# Predictions of a model fitted to DFT for possibly hypothetical materials (not simulated directly)

ML-r2SCAN with HSE06 band edges run on Ba2Bi2O5 [P21/c, monoclinic], substitutional La on the Ba site, in the growth limit that most favours this defect (remark: further charges may be stable) finished: formation energy with Fermi level at valence band top (charge -1) = 3.89 eV